Formula; Space group; Functional; Result
Ni₃(AsO₄)₂(1-10); #2; ML-DFT-r2SCAN; r²SCAN adsorption energy of NH₃ -1.44 eV
Ga₉Ge₂SiSbAs₅(201); #5; ML-RPBE; Ead of O using RPBE 0.13 eV
Mg₂GeB₃C(0001); #143; an ML model of the study of adsorption in HSE06 (starting from r2SCAN's structures); HSE06 adsorption energy of H -0.56 eV
LiCa₃In₄Cu₅(100); #216; ML-RPBE; Ead of N using RPBE -0.02 eV